Calculated results with some random noise added

m-hafnia, substitutional F impurity at the O site adjacent to a substitutional Ti impurity at the Hf site by approximate HSE06 hybrid DFT => association energy (> 0 is attractive) for neutral pair from neutral constituents 2.49 eV
4H-silicon carbide, substitutional S impurity at the C site adjacent to interstitial C by approximate HSE06 hybrid DFT (remark: S_C–C_i(0) has rearranged away from the named sites) => association energy (> 0 is attractive) for neutral pair from neutral constituents 3.43 eV
wurtzite GaN [P63mc], Zn on Ga's site next to a vacancy of Ga by approximate HSE06 hybrid DFT (remark: Zn_Ga–v_Ga can rearrange into a lower defect) => association energy (> 0 is attractive) for Zn_Ga[−1] + V_Ga[0] → (Zn_Ga-V_Ga)[−1] -0.1 eV
monoclinic zirconium dioxide [P21/c], substitutional Mg impurity at the Zr site adjacent to a substitutional Y impurity at the Zr site by approximate HSE06 hybrid DFT => association energy (> 0 is attractive) for Fermi energy at the conduction band edge -0.37 eV